Estimated by a model fitted to DFT

Hf₃Te₂(001) [I4/mmm]/TiAl(101) [P4/mmm] stack by estimated r²SCAN+rVV10 → W_sep 1.01 J m-2
HfB₂(112̄0) [P6/mmm]/Nb₂₁S₈(100) [I4/m] stack by estimated r²SCAN+rVV10 → W_sep 4.78 J m-2
Pd(100) [Fm3̄m]/Ra(100) [Im3̄m] stack by estimated r²SCAN+rVV10 → W_sep 2.54 J m-2
Nb₂C(100) [Pnma]/Ti₆O(101̄0) [P3̄1c] stack by estimated r²SCAN+rVV10 → W_sep 4.67 J m-2
Ni₃Sn₄(100) [C2/m]/Nd₂O₂Se(0001) [P3̄m1] stack by estimated r²SCAN+rVV10 (remark: this method failed a lab check: work of separation) → W_sep 1.36 J m-2
ScB₁₂(110) [Fm3̄m]/Pd₁₆S₇(110) [I4̄3m] stack by estimated r²SCAN+rVV10 → W_sep 3.36 J m-2
Cr₃Si(110) [Pm3̄n]/Ni₃P(110) [I4̄] stack by estimated r²SCAN+rVV10 → W_sep 4.64 J m-2
RbTmS₂(0001) [R3̄m]/InP(111)A [F4̄3m] stack by estimated r²SCAN+rVV10 → W_sep 0.31 J m-2